Learned estimates of DFT results for materials that may not exist.

[ML-DFT-r2SCAN] Pt5 Y3 (Cmcm, No. 63): electrical resistivity at 300 K = 27.1 micro-ohm cm
[ML-DFT-r2SCAN] Mg14ZrGa (Amm2): electrical resistivity at 300 K = 23.8 micro-ohm cm
[ML-DFT-PBEsol] C3 Mg2 Ti1 (P3̄m1, No. 164): electrical resistivity at 300 K = 21.6 micro-ohm cm
[ML-DFT-PBEsol] m-Ni₄B₃: electrical resistivity at 300 K = 28.5 micro-ohm cm
[ML-DFT-r2SCAN] Er1 Ge1 Y1 Zn6 (P6̄2m, No. 189): electrical resistivity at 300 K = 29.9 micro-ohm cm
[ML-DFT-r2SCAN] In7 Tl4 Y3 (P3̄m1, No. 164): electrical resistivity at 300 K = 46.4 micro-ohm cm
[ML-DFT-r2SCAN] Sc2WMn3Al9Si (Pmmm): electrical resistivity at 300 K = 54 micro-ohm cm
[ML-DFT-r2SCAN] Al8 Ir1 Rh7 (P4/mmm, No. 123): electrical resistivity at 300 K = 6.3 micro-ohm cm